Properties predicted by machine learning for real and hypothetical materials (not first-principles results).

Calculations on B2Fe5Sc2Si [Pm, monoclinic] with ML-r²SCAN yield an ω_p of 1.9 eV.
Calculations on Ag3Ba2CuGa4 [P-4m2, tetragonal] with ML-r²SCAN yield an ω_p of 4.3 eV.
Calculations on Al3Pt2Sr [P6/mmm, hexagonal] with ML-r²SCAN yield an ω_p of 5.1 eV.
Calculations on IrMgSn3 [C2/m, monoclinic] with ML-r²SCAN yield an ω_p of 3.4 eV.
With ML-r²SCAN, we obtain for Sr6Al22Zn36In9 [R-3m] an ω_p of 3.6 eV.
With ML-r²SCAN, we obtain for Nb3Sb2Se [Immm, orthorhombic] an ω_p of 3.6 eV.
Calculations on AlFe4GaLa2 [Amm2, orthorhombic] with ML-r²SCAN yield an ω_p of 2.3 eV.
With ML-r²SCAN, we obtain for AuCo5 [P4/mmm, tetragonal] an ω_p of 6.5 eV.
With ML-r²SCAN, we obtain for AlB8Mn3 [R3m, rhombohedral] an ω_p of 2.0 eV.
Calculations on LiSbSc [P4/nmm, tetragonal] with ML-r²SCAN yield an ω_p of 2.0 eV.
With ML-r²SCAN, we obtain for As4Ge6Ti [P-6m2, hexagonal] an ω_p of 1.9 eV.
Calculations on Ti2Mn2Cu6AgPt [Pmm2] with ML-r²SCAN yield an ω_p of 3.1 eV.